# Neural-network predictions for real and hypothetical materials (not calculations)

Calculations on trigonal Fr3K(SeO3)2 in P-3m1, No. 164 with ML-r²SCAN yield a mean electron effective mass of 2.01 m_e. Calculations on Mg11FeNi3TeO18 in C2/c with ML-r2SCAN+U yield a mean electron effective mass of 1.91 m_e. With ML-r2SCAN+rVV10, we obtain for monoclinic Tl2PbCl8 in C2/m, No. 12 a mean electron effective mass of 0.73 m_e. Calculations on monoclinic Ag2HfF6 in C2/c, No. 15 with ML-r²SCAN yield a mean electron effective mass of 0.57 m_e. Calculations on LiNdTa2O7 in Pmc21 with ML-r²SCAN yield a mean electron effective mass of 1.03 m_e. Calculations on KInO2 in R-3m with ML-HSE06 with spin-orbit coupling where it matters, over all directions yield a mean electron effective mass of 0.32 m_e. With ML-r2SCAN+rVV10, we obtain for orthorhombic Ba3Al2In4Te12 in Pnma, No. 62 a mean electron effective mass of 0.45 m_e. With ML-r²SCAN, we obtain for Cs2Ge3HO3N3·2H2O in Imm2 a mean electron effective mass of 0.43 m_e.